# Output of a DFT surrogate for known or invented materials (not simulated directly)

Calculations on amorphous Nb50B50 oxide with ML-r2SCAN with HSE06's shift (remark: a learned potential made the glass; this method failed a lab check) yield a predicted optical band gap (Tauc) of 4.37 eV.